Properties predicted by machine learning for materials that may not exist

an ML model of the study of adsorption in HSE06 (starting from r2SCAN's structures) run on BeAg₂GeTe₄ [I4̄], (1 0 0)-oriented surface finished: NH₃ adsorption energy (HSE06) = -0.93 eV
ML-r²SCAN run on InAlSi₆ [P1], (0 1 0)-oriented surface finished: r²SCAN ΔE_ads(S) = -1.36 eV
ML-r²SCAN run on SrCa4Ir [Immm], (150) surface finished: r²SCAN ΔE_ads(H) = -0.78 eV
an ML model of the study of adsorption in HSE06+D4 (starting from r2SCAN's structures) run on Ni₃Li₂Sb₂ [R3m], (011̄8)-oriented surface finished: HSE06+D4 adsorption energy of hydrogen = -0.74 eV
an ML model of the study of adsorption in HSE06+D4 (starting from r2SCAN+rVV10's structures) run on C4H10O6Zn [C2/c], (100) surface finished: HSE06+D4 adsorption energy of sulfur = 0.97 eV
ML-RPBE run on Sc₆SiSe₂S₃ [C2/m], (0 1 0)-oriented surface finished: ΔE_Cl (RPBE) = -1.80 eV
ML-RPBE run on parkerite-type Bi₂Rh₃Se₂, (2 0 1̄)-oriented surface finished: DFT-RPBE CO adsorption energy = -1.12 eV
ML-RPBE run on Sn₂TiTe₄ [C2/m], (0 0 1)-oriented surface finished: ΔE_H (RPBE) = 0.67 eV